Estimates for ideal, clean interfaces

Si$_2$N$_2$O(100)/MgB$_9$N(0001) interface / estimated r²SCAN+rVV10 / ideal work of separation (W$_{sep}$): 3.47 J/m2
PdGe(101)/Ir(110) interface / estimated r²SCAN+rVV10 / ideal work of separation (W$_{sep}$): 4.01 J/m2